Estimates for ideal, clean interfaces

Crystal  Functional  Remark  Work of separation W_sep [J/m²]
Al3Sc(111) on BaF2(110) (fluorite structure)  ML-r²SCAN+rVV10  this method failed a lab check: a work of adhesion's change between two substrates  0.57
Fm-3m Au(100) on Fm-3m Li2S(111)  ML-r²SCAN+rVV10  this method failed a lab check: work of separation  0.73
lanthanum(0001) (P63/mmc)/HZO(101) (P-1) [baddeleyite (-101)] interface  ML-r²SCAN+rVV10  this method failed a lab check: work of separation  1.77
PdHg(111) (P4/mmm)/cadmium fluoride (111) (Fm-3m) interface  ML-r²SCAN+rVV10  this method failed a lab check: work of separation  0.6
Pm-3m ScPt(111) on P-6m2 InSe(0001)  ML-r²SCAN+rVV10  this method failed a lab check: work of separation  0.94
Pmn21 TaIrTe4(001) on Pnma CuSbS2(001)  ML-r²SCAN+rVV10  this method failed a lab check: work of separation  0.43
Fm-3m GdSb(100) on F-43m GaSb(100)  ML-r²SCAN+rVV10  this method failed a lab check: work of separation  1.22
trinickel diselenide (10-11) (R32)/Y3Ge5(001) (Fdd2) interface  ML-r²SCAN+rVV10  -  1.48
Fm-3m Na2Te(111) on I-42d SiO2(101)  ML-r²SCAN+rVV10  -  1.43
protactinium nitride (100) (Fm-3m)/Bi2OS2(001) (P4/nmm) interface  ML-r²SCAN+rVV10  this method failed a lab check: work of separation  1.78
calcium cyanamide (01-12) (R-3m)/La4Ti3O12(01-12) (R-3) interface  ML-r²SCAN+rVV10  -  0.84
titanium monoboride (001) (Pnma)/barium stannate (100) (Pm-3m) interface  ML-r²SCAN+rVV10  this method failed a lab check: work of separation  3.32